Surrogate-model predictions for known or invented materials:

ML-r²SCAN run on Ni2IrTa2(105) surface (I4mm) finished: adsorption energy of F by r2SCAN = -2.02 eV
ML-HSE06 with spin–orbit coupling run on In0.8125Ga0.1875As0.4375Sb0.5625/Ga0.75In0.25Sb, pseudomorphic on InP(001) (remark: this method failed a lab check) finished: electron barrier from the first layer into the second = 0.50 eV